According to ML-r2SCAN+rVV10, monoclinic B2 Ca3 S6 (space group C2/m) has an isochoric specific heat at 298 K of 0.69 J/(g K).
At the ML-r2SCAN+rVV10 level, triclinic C10H12CaN4O4 (space group P-1) shows an isochoric specific heat at 298 K of 1.1 J/(g K).